Estimated by a model fitted to DFT

| crystal | symmetry | system | theory | remark | result |
|---|---|---|---|---|---|
| rhombohedral perovskite lanthanum aluminum oxide | - | Ti_Al–S_O center | ML-estimated hybrid DFT (HSE06) | - | pairing energy for S_O× + Ti_Al• ⇌ (S_O–Ti_Al)• (positive if bound) 0.1 eV |
| β-trisilicon tetranitride | - | C diffusing interstitially, neutral charge state | ML-estimated DFT (r2SCAN) | - | migration barrier 1.14 eV |
| 4H-carborundum | P63mc | Pt_C–Fe_Si center | ML-estimated hybrid DFT (HSE06) | - | pairing energy for Fe_Si′ + Pt_C′ ⇌ (Fe_Si–Pt_C)′′ (positive if bound) 1.11 eV |
| β-Ga2O3 | C2/m | Mn on Ga's site next to interstitial Na | surrogate hybrid DFT (HSE06) | - | pairing energy for Fermi level at the host's own trapped hole's level (positive if bound) -0.64 eV |
| hafnium zirconate | Pc | Y_Hf–P_Hf center, alloy with ordered site occupancy | surrogate hybrid DFT (HSE06) | - | pairing energy for P_Hf• + Y_Hf′ ⇌ (P_Hf–Y_Hf)× (positive if bound) 0.45 eV |
| zincblende boron nitride | - | V_B-mediated Ge_B diffusion, 2- charge state | surrogate DFT (r2SCAN) | - | migration barrier 3.72 eV |
| cubic scandium(III) oxide | - | V_Sc–Hf_Sc center | estimated hybrid DFT (HSE06) | - | pairing energy for Hf_Sc• + V_Sc× ⇌ (Hf_Sc–V_Sc)• (positive if bound) 0.33 eV |
| zincblende SiGe | - | Sn_Ge–Bi_Si center, alloy with ordered site occupancy | ML-estimated hybrid DFT (HSE06) | - | pairing energy for Bi_Si• + Sn_Ge× ⇌ (Bi_Si–Sn_Ge)• (positive if bound) 0.04 eV |
| alpha-quartz GeO2 | P3121 | La on Ge's site next to Zn on Ge's site | ML-estimated hybrid DFT (HSE06) | shallow levels aren't counted | (−1/0) CTL below the CBM 3.18 eV |
| sapphire (aluminium oxide) | - | Zn_Al–Ca_Al center | ML-estimated hybrid DFT (HSE06) | - | pairing energy for neutral defects (positive if bound) 0.58 eV |
| rutile stannic oxide | - | Si_Sn–Al_Sn center | ML-hybrid DFT (HSE06) | shallow levels aren't counted | (0/+1) CTL above the VBM 0.58 eV |
| wurtzite BeO | P63mc | Ti on Be's site next to Ti on Be's site | ML-estimated hybrid DFT (HSE06) | - | pairing energy for Ti_Be× + Ti_Be• ⇌ (Ti_Be–Ti_Be)• (positive if bound) 0.97 eV |
| diamond cubic Si | Fd-3m | Bi on Si's site next to interstitial Co | estimated hybrid DFT (HSE06) | shallow levels aren't counted | (0/+1) CTL below the CBM 0.31 eV |
| cubic aluminium arsenide | - | F_i–Mg_Al center | ML-hybrid DFT (HSE06) | - | pairing energy for neutral defects (positive if bound) 1.63 eV |
| monoclinic zirconium oxide | - | Li_i–Sc_Zr center | ML-estimated hybrid DFT (HSE06) | shallow levels aren't counted | (0/+1) CTL above the VBM 0.39 eV |
| alpha-quartz SiO2 | P3221 | Al on Si's site next to Be on Si's site | surrogate hybrid DFT (HSE06) | - | pairing energy for Al_Si′ + Be_Si× ⇌ (Al_Si–Be_Si)′ (positive if bound) 0.84 eV |